Estimates, from a fitted model

Columns: ML-estimated thermal conductivity [W/(cm K)]; ML-estimated shear modulus [GPa]; ML-estimated formation enthalpy [eV/at.]; ML-estimated volume per atom [Å³]
RbNaSe 0.0127 11.2 -1.29 30.8
Zn2O 0.083 25.4 -0.97 14.00
CaInO4 0.0372 49.8 -1.89 12.55
LiZnBr3 0.0082 8.5 -1.41 26.4
Y2Sn2Mg 0.130 42.9 -0.74 26.1
PbSc12O19 0.0494 80 -3.71 11.97
Sc0.96Lu0.04BO3 0.182 80 -3.37 10.17
Ag2PbBr4 0.00238 7.0 -0.68 28.8
BaMgSiO4 0.0215 43.5 -3.34 14.16
cubic Pr3Ga5O12 (space group Ia-3d, No. 230) 0.069 80 -2.86 12.32
Na2BiCuF7 0.0117 22.0 -2.49 13.60
Zr1.12Sb0.9Ir0.931O0.049 0.063 69 -1.03 20.1
NaMnAu 0.139 23.9 -0.20 19.92
Zr5CuSb3 0.110 70 -0.79 20.8
MgAg2GeSe4 0.0051 14.4 -0.54 25.2
Ca4HoIn3O10 (space group Cm) 0.0210 54 -2.78 13.81
Na2SeS3 0.0100 10.1 -0.72 23.8
Er4BrCl3O4 0.0356 29.7 -3.42 18.37
In0.06Bi1.94Te3 0.0120 18.1 -0.17 33.7
CuCr1.94Sn0.06S4 0.0233 36.3 -0.78 17.06
NbC0.8194N0.1446 0.336 182 -0.77 11.17
rhombohedral LiLaSi2O6 (space group R-3c, No. 167) 0.0280 48.4 -3.31 12.25
Cs2CuBiBr6 0.00310 9.0 -1.26 35.2
Er2Yb2Lu1.8Y0.2Ge6O21 0.0346 60 -2.91 13.07